Properties predicted by machine learning for materials that may not exist

* Ge1 Ir1 O6 Pt1 [P3̄1c]: ML-r2SCAN+U (remark: without LO-TO splitting) highest phonon wavenumber at q = 0 (without LO–TO splitting) 697 cm-1
* S4 Sc2 Sr1 [Pnma]: ML-DFT (r2SCAN) (remark: without LO-TO splitting) highest phonon wavenumber at q = 0 (without LO–TO splitting) 380 cm-1
* NaIn5Se8 [Fddd]: ML-r2SCAN+rVV10 (remark: without LO-TO splitting) highest phonon wavenumber at q = 0 (without LO–TO splitting) 232 cm-1
* In3 Mg1 Pd3 [R3̄m]: ML-DFT (r2SCAN) (remark: without LO-TO splitting) highest phonon wavenumber at q = 0 (without LO–TO splitting) 227 cm-1
* Br2 Cl2 Rb2 Zn1 [Pnma]: ML-r2SCAN+rVV10 (remark: without LO-TO splitting) highest phonon wavenumber at q = 0 (without LO–TO splitting) 300 cm-1
* Al16 Ge8 Mg8 N31 P1 [Cm]: ML-DFT (r2SCAN) (remark: without LO-TO splitting) highest phonon wavenumber at q = 0 (without LO–TO splitting) 809 cm-1
* Co3 Fe6 O20 Pb3 Si3 [Cc]: ML-r2SCAN+U (remark: without LO-TO splitting) highest phonon wavenumber at q = 0 (without LO–TO splitting) 969 cm-1
* ZnCaTe4 [P4/nbm]: ML-r2SCAN+rVV10 (remark: without LO-TO splitting) highest phonon wavenumber at q = 0 (without LO–TO splitting) 215 cm-1
* K2 Pt1 Se2 [Immm]: ML-r2SCAN+rVV10 (remark: without LO-TO splitting) highest phonon wavenumber at q = 0 (without LO–TO splitting) 223 cm-1
* CsAg3S2 [C2/m]: ML-DFT (r2SCAN) (remark: without LO-TO splitting) highest phonon wavenumber at q = 0 (without LO–TO splitting) 266 cm-1
* Al1 O6 Se2 Ta1 [Fm3̄m]: ML-DFT (r2SCAN) (remark: without LO-TO splitting) highest phonon wavenumber at q = 0 (without LO–TO splitting) 885 cm-1
* Mg1 Sc2 Se2 Te2 [P1̄]: ML-DFT (r2SCAN) (remark: without LO-TO splitting) highest phonon wavenumber at q = 0 (without LO–TO splitting) 283 cm-1
* Ag1 F3 Pd1 [P2₁/m]: ML-DFT (r2SCAN) (remark: without LO-TO splitting) highest phonon wavenumber at q = 0 (without LO–TO splitting) 509 cm-1
* Hf1 S2 Se2 Sn1 Sr1 [R3]: ML-r2SCAN+rVV10 (remark: without LO-TO splitting) highest phonon wavenumber at q = 0 (without LO–TO splitting) 300 cm-1
* O21 Si6 Sr7 Zr1 [R3̄]: ML-DFT (r2SCAN) (remark: without LO-TO splitting) highest phonon wavenumber at q = 0 (without LO–TO splitting) 1091 cm-1
* Cd1 Cs2 I9 Li5 [P1]: ML-r2SCAN+rVV10 (remark: without LO-TO splitting) highest phonon wavenumber at q = 0 (without LO–TO splitting) 333 cm-1
* MgMnTe2 [R-3m]: ML-DFT (r2SCAN) (remark: without LO-TO splitting) highest phonon wavenumber at q = 0 (without LO–TO splitting) 214 cm-1
* Ga2 S1 Si1 [P2₁]: ML-DFT (r2SCAN) (remark: without LO-TO splitting) highest phonon wavenumber at q = 0 (without LO–TO splitting) 417 cm-1
* Al6 B8 Eu1 O24 Y1 [C2]: ML-r2SCANh (remark: without LO-TO splitting) highest phonon wavenumber at q = 0 (without LO–TO splitting) 1430 cm-1
* C2 Ge4 Ho1 [P4₂/mnm]: ML-DFT (r2SCAN) (remark: without LO-TO splitting) highest phonon wavenumber at q = 0 (without LO–TO splitting) 803 cm-1
* Ge3 O14 Pd1 Sc4 [R3̄m]: ML-DFT (r2SCAN) (remark: without LO-TO splitting) highest phonon wavenumber at q = 0 (without LO–TO splitting) 789 cm-1
* H2 Rh1 Ta2 [I4/mmm]: ML-DFT (r2SCAN) (remark: without LO-TO splitting) highest phonon wavenumber at q = 0 (without LO–TO splitting) 1195 cm-1
* Ag1 F6 Li2 Lu1 [P2₁/c]: ML-hybrid DFT (HSE06) (remark: without LO-TO splitting) highest phonon wavenumber at q = 0 (without LO–TO splitting) 536 cm-1
* Br2 F2 Si1 [C2/c]: ML-r2SCAN+rVV10 (remark: without LO-TO splitting) highest phonon wavenumber at q = 0 (without LO–TO splitting) 847 cm-1
* Mn4 Si7 [P4̄c2]: ML-DFT (r2SCAN) (remark: without LO-TO splitting) highest phonon wavenumber at q = 0 (without LO–TO splitting) 540 cm-1
* Sr5Ca2Sb2W2O18 [R-3m]: ML-hybrid DFT (HSE06) (remark: without LO-TO splitting) highest phonon wavenumber at q = 0 (without LO–TO splitting) 889 cm-1
* Li2 O8 Ti1 V2 [I4̄2d]: ML-DFT (r2SCAN) (remark: without LO-TO splitting) highest phonon wavenumber at q = 0 (without LO–TO splitting) 980 cm-1
* Lu1 Nb3 O6 [P6̄2m]: ML-r2SCAN+rVV10 (remark: without LO-TO splitting) highest phonon wavenumber at q = 0 (without LO–TO splitting) 714 cm-1
* Ga5 P1 S3 Sb2 [Pmm2]: ML-DFT (r2SCAN) (remark: without LO-TO splitting) highest phonon wavenumber at q = 0 (without LO–TO splitting) 386 cm-1
* In1 Mn5 O14 Sb1 Sr1 [P222₁]: ML-r2SCAN+U (remark: without LO-TO splitting) highest phonon wavenumber at q = 0 (without LO–TO splitting) 743 cm-1
* O4 Se1 V1 [P2₁/c]: ML-r2SCAN+U+rVV10 (remark: without LO-TO splitting) highest phonon wavenumber at q = 0 (without LO–TO splitting) 977 cm-1
* Cl4 Cr2 O1 [C2/m]: ML-r2SCAN+U (remark: without LO-TO splitting) highest phonon wavenumber at q = 0 (without LO–TO splitting) 559 cm-1